Estimates, from a fitted model

Right, the ML-estimated average atomic volume of Nb4GaSe7.92S0.08 is 21.9 Å³.

Right, the ML-estimated average atomic volume of KLuSiS3.9Se0.1 is 24.2 Å³.

Right, the ML-estimated average atomic volume of MnH4SiSeO is 12.84 Å³.

Right, the ML-estimated average atomic volume of K3 Nb2 Se8 Tl3 is 31.2 Å³.

Right, the ML-estimated average atomic volume of Rb2Ni2Ge2O7 is 15.97 Å³.

Right, the ML-estimated average atomic volume of Ag2H5C6SIO5 is 13.11 Å³.

Right, the ML-estimated average atomic volume of Ga3 Nd5 is 28.2 Å³.

Right, the ML-estimated average atomic volume of NbCrPtO6 is 10.85 Å³.